Estimated by a model fitted to DFT

| Compound | Space group | System | Theory | Binding energy (positive if they attract) (Mn_Hf(-1) + Nb_Hf(+1) → Mn_Hf–Nb_Hf(0)) [eV] |
|---|---|---|---|---|
| HfO2 | Pca21 | defect pair of Mn substituting for Hf and Nb substituting for Hf (Mn_Hf–Nb_Hf) | ML-predicted HSE06 | 0.37 |